Crystal & Symmetry & Theory & RI at 589 nm \\
\hline
MnIr2Br2Cl6 & C2/m & ML-r2SCAN+U+rVV10 shifted to the HSE06 gap & 2.25 \\
SrCdCr2O8 & P-3m1 & ML-r2SCAN+U shifted to the HSE06 gap & 2.05 \\
K3TaH8 & C2/c & ML-r2SCAN shifted to the HSE06 gap & 1.83 \\
RbZnBr₃ & No. 15 & ML-r2SCAN+rVV10 shifted to the HSE06 gap & 1.80 \\
NaMn2CuF6 & R3 & ML-r2SCAN shifted to the HSE06 gap & 1.58 \\
KCuZnF6 & Imma & ML-r2SCAN shifted to the HSE06 gap & 1.76 \\
BaCr(MnO₄)₂ & No. 12 & ML-r2SCAN+U shifted to the HSE06 gap & 2.43 \\
Cd3TeS2 & R-3m & ML-r2SCAN+rVV10 shifted to the HSE06 gap & 2.94 \\
Cs₄CaCl₆ & No. 167 & ML-r2SCAN+rVV10 shifted to the HSE06 gap & 1.65 \\
Sc₅AsS₆ & No. 2 & ML-r2SCAN shifted to the HSE06 gap & 3.39 \\
Ca₅Si₂N₆ & No. 147 & ML-r2SCAN shifted to the HSE06 gap & 2.21 \\
Li4Ag2SbP & Amm2 & ML-r2SCAN shifted to the HSE06 gap & 4.21 \\
Sn9Te3H14SeO12F4 & P-1 & ML-r2SCAN+rVV10 shifted to the HSE06 gap & 2.21 \\
NaPb5ScO12 & P21/m & ML-r2SCAN+rVV10 shifted to the HSE06 gap & 2.44 \\
RbBBr₄ & No. 14 & ML-r2SCAN shifted to the HSE06 gap + spin-orbit coupling & 1.78 \\
MgMn₃As₂P₆O₂₄ & No. 4 & ML-r2SCAN+U & 1.96 \\
Rb₂As₂Se₆ & No. 71 & ML-r2SCAN+rVV10 shifted to the HSE06 gap & 2.99 \\
Cs2RbAmBr6 & Fm-3m & ML-r2SCAN+rVV10 shifted to the HSE06 gap & 1.67 \\
Cs2Mo9H12Rh2SO3 & I222 & ML-r2SCAN+rVV10 shifted to the HSE06 gap & 3.34 \\
Cr₂Ti₃Zn(PO₄)₆ & No. 1 & ML-r2SCAN+U shifted to the HSE06 gap & 1.82 \\
C₁₃H₁₅Cl₂TaO₂ & No. 2 & ML-r2SCAN+rVV10 shifted to the HSE06 gap & 1.90 \\
MnSe & P63mc & ML-r2SCAN+rVV10 shifted to the HSE06 gap & 2.47 \\
YTi₂CrMoO₉ & No. 1 & ML-r2SCAN+U shifted to the HSE06 gap & 2.51 \\
Mn3VCl8 & R-3m & ML-r2SCAN+U+rVV10 shifted to the HSE06 gap & 1.86 \\
C₁₉F₁₆ClNO & No. 2 & ML-r2SCAN+rVV10 shifted to the HSE06 gap & 1.96 \\
Cs2S & R-3m & ML-r2SCAN+rVV10 shifted to the HSE06 gap & 2.01 \\
In2AsSe4 & P4/nnc & ML-r2SCAN+rVV10 shifted to the HSE06 gap & 3.72 \\
Cu₂ZnGe₃S₈ & No. 166 & ML-r2SCAN shifted to the HSE06 gap & 3.43 \\
K₅Tl₃InF₁₃ & No. 5 & ML-r2SCAN shifted to the HSE06 gap & 1.60 \\
Ca3Hf2O9 & I4/mmm & an ML model of an independent-particle absorption spectrum (r2SCAN, shifted to HSE06's gap) & 1.91 \\
Sr₃LuRhO₆ & No. 167 & ML-r2SCAN shifted to the HSE06 gap & 2.08 \\
La₃Ti₃O₈Se₂ & No. 11 & ML-r2SCAN+U shifted to the HSE06 gap & 2.50 \\